Learned estimates of DFT results for known or invented materials (not simulated directly):

Compound, Space group, Theory, Result
C4H8BrAsO2, "P212121, no. 19", ML-r2SCAN+rVV10 shifted to the HSE06 gap, estimated absorption onset relative to the band gap 0.049 eV
AgRhO2, "R-3m, no. 166", ML-r2SCAN shifted to the HSE06 gap, optical anisotropy Δn (589 nm) 0.142